Estimated by a model fitted to DFT

- TaN (11-20) [P-6m2]/monoclinic ZnV2O6 (10-1): estimated r²SCAN+rVV10 (remark: this method failed a lab check: work of separation) work of separation 2.53 J/m²
- cubic HfRu (100)/hexagonal K3Bi (0001): estimated r²SCAN+rVV10 (remark: this method failed a lab check: work of separation) work of separation 1.31 J/m²
- half-Heusler NbFeSb (110)/perovskite LaLuO3 (100): estimated r²SCAN+rVV10 work of separation 2.17 J/m²
- C2/m Ni3Sn4(001) on Fm-3m SrF2(110): estimated r²SCAN+rVV10 (remark: this method failed a lab check: work of separation) work of separation 0.43 J/m²
- cubic BaSnO3 (110)/cubic Li2AgSb (110): estimated r²SCAN+rVV10 work of separation 1.35 J/m²
- tetragonal Nb4N5 (100)/tetragonal SrAu2O4 (112): estimated r²SCAN+rVV10 (remark: this method failed a lab check: work of separation) work of separation 4.35 J/m²
- cubic LaMg (110)/tetragonal Si3Ge (110) [diamond structure (100)]: estimated r²SCAN+rVV10 (remark: this method failed a lab check: work of separation) work of separation 2.71 J/m²
- hexagonal Cd (0001)/zinc-blende ZnTe (111)A: estimated r²SCAN+rVV10 (remark: this method failed a lab check: work of separation) work of separation 0.47 J/m²
- C2/m TaTe2(20-1) on Pnnm Zr2Se(010): estimated r²SCAN+rVV10 work of separation 1.8 J/m²
- β′-TaRu (110)/trigonal Ta2C (0001): estimated r²SCAN+rVV10 work of separation 5.59 J/m²
- fcc Pt (111)/cubic InSb (110): estimated r²SCAN+rVV10 (remark: this method failed a lab check: work of separation) work of separation 2.27 J/m²
- orthorhombic BaTiO3 (100)/hexagonal CuScO2 (11-22): estimated r²SCAN+rVV10 work of separation 2.31 J/m²
- hexagonal MoC (10-10)/cubic CeO2 (111): estimated r²SCAN+rVV10 (remark: this method failed a lab check: work of separation) work of separation 1.48 J/m²
- R-3m KPrO2(10-14) on F-43m ScNiBi(110): estimated r²SCAN+rVV10 work of separation 0.75 J/m²
- fcc Al (111)/tetragonal MnO2 (110): estimated r²SCAN+rVV10 (remark: this method failed a lab check: work of separation) work of separation 2.5 J/m²
- rhombohedral MoS2 (0001)/cubic SrSe (100): estimated r²SCAN+rVV10 work of separation 0.32 J/m²